interface between Sb(0001) and KCl(001) by ML-r²SCAN+rVV10 with HSE06 band edges → n-SBH 3.60 eV
Y3ONS2 [C2/m], N-site C (C_N), in the growth that favours it most by ML-r²SCAN with HSE06 band edges (remark: further charges may be stable) → defect formation energy at mid-gap 2.18 eV
interface between Hf(0001) and SnO2(110) by ML-r²SCAN+rVV10 with HSE06 band edges → n-SBH -0.48 eV
β-(AlxGa1−x)2O3 (x = 0.625)/β-Al0.5In0.25Ga1.25O3 heterojunction, coherently strained to (010)-oriented β-Ga2O3 by an ML model of a dielectric-dependent hybrid+SOC (remark: this method failed a lab check) → band offset VBM(β-Al1.25Ga0.75O3) − VBM(β-Al0.5In0.25Ga1.25O3) -0.16 eV
LiNiPO4 [Pnma] by ML-hybrid DFT (HSE06) → estimated VBM–CBM gap 5.44 eV
NiPt2 [Immm] by ML-DFT (r2SCAN) → B0 240 GPa
ordered Hg0.5Cd0.25Zn0.25S [I-42m], H at an interstitial site (H_i), in the growth that favours it most by ML-r²SCAN with HSE06 band edges (remark: further charges may be stable) → defect formation energy at mid-gap 0.73 eV
CuZn2AlSe4 [I-4] by ML-DFT (r2SCAN) → E_f -0.80 eV per atom
MgS0.3125Se0.6875/In0.3125Al0.25Ga0.4375As on InP(001) by ML-HSE06+SOC (remark: this method failed a lab check) → band offset VBM(MgS0.3125Se0.6875) − VBM(In0.3125Al0.25Ga0.4375As) -1.88 eV
In0.0625Al0.9375As0.25Sb0.75/InAs on GaSb(001) by ML-HSE06+SOC (remark: this method failed a lab check) → band offset VBM(In0.0625Al0.9375As0.25Sb0.75) − VBM(InAs) 0.13 eV
CrPdPt3 [C2/m], (10-1) facet by ML-DFT (r2SCAN) → surface energy per unit area 1.95 J m-2
Ca4P6N12Se [I-43m], missing Se atom (v_Se) by ML-r²SCAN with HSE06 band edges (remark: further charges may be stable) → trap level Et − Ev (0/+1) 2.59 eV
UPt7Cd2 [C2/m] by ML-DFT (r2SCAN) → E_f -0.55 eV per atom
ZrO2–Zn3Nb interface by ML-DFT (r2SCAN) (remark: a learned potential made the glass) → work per unit area to separate the interface without relaxation 1.17 J m-2
YScSeS [R3m], (11-20) surface by ML-DFT (r2SCAN) → work function φ 2.85 eV
amorphous Si51Ga49 oxide by ML-r²SCAN+rVV10 (remark: a learned potential made the glass) → energy of formation from the elements -2.48 eV per atom
DyBi2O4I [P4/mmm], Bi-site Sn (Sn_Bi) by ML-r²SCAN with HSE06 band edges (remark: further charges may be stable; 4f levels left out) → trap level Et − Ev (-1/0) 1.25 eV
melt-quenched amorphous Ca-Cu-B (32 at.% Cu and 26 at.% B, balance Ca) by ML-DFT (r2SCAN) (remark: a learned potential made the glass) → energy of formation from the elements -0.04 eV per atom
glassy Si-Y-La-O (cation ratio Si:Y:La = 81:10:9) by an ML model of a learned potential → density 2.83 g/cm3
HgCd2Te2Se [Cmc21], Cd-site Ge (Ge_Cd) by ML-hybrid DFT (HSE06) (remark: further charges may be stable) → trap level Et − Ev (0/+1) 0.72 eV
film of TiSb2(110) [I4/mcm] on Ba2Bi2O5(100) [P21/c] by ML-r²SCAN+rVV10 (remark: this method failed a lab check) → work of separation 1.27 J m-2
CsTl3TeI4Cl [C2/m] by ML-r²SCAN+rVV10 → estimated VBM–CBM gap 0.99 eV
V3Sb(110) [Pm-3n] on MgO(100) [Fm-3m] by ML-r²SCAN+rVV10 with HSE06 band edges (remark: this method failed a lab check) → n-SBH 2.07 eV
Ba4Pa4Sb11 [Cmmm] by ML-DFT (r2SCAN) → B0 53 GPa
V5W3O20 [P1], neutral missing W atom (Va_W), W-rich by ML-r²SCAN+U → ΔEf 8.44 eV
amorphous Ti37Ta34Zr29 oxide by ML-DFT (r2SCAN) (remark: a learned potential made the glass) → static relative permittivity 23.5
Sr7Mn4O13 [P21/c] by ML-r²SCAN+U and HSE06 → static dielectric constant ε0 14.2
BaSrMg3V2SiO12 [P1] by ML-DFT (r2SCAN) → estimated VBM–CBM gap 3.81 eV
Mg2SbIrO7 [Pbca], O vacancy by ML-hybrid DFT (HSE06) (remark: further charges may be stable) → trap level Et − Ev (-1/0) 1.61 eV
Sr2PtRh5B2 [P4/mbm], Sr–Pt exchange defect, charge: 0 by ML-DFT (r2SCAN) → formation energy of a close antisite pair 2.55 eV
Li2BaMg(PO4)2 [P-3], (0001) facet, from the bulk band edges by ML-hybrid DFT (HSE06) → ionization energy 6.53 eV
Mg5O4(OH)2 [P4/nnc] by ML-DFT (r2SCAN) (remark: without LO-TO splitting) → highest Γ-point phonon frequency 3337 cm⁻¹